# ML estimates for real and hypothetical materials (not calculations)

With ML-r²SCAN, we obtain for a crystalline AgW electrode on hafnium oxide (remark: a learned potential made the glass) an unrelaxed Wad of 1.73 J/m².
Calculations on a crystalline Mo₃ZrC₄ electrode on silica with ML-r²SCAN (remark: a learned potential made the glass) yield an unrelaxed Wad of 0.78 J/m².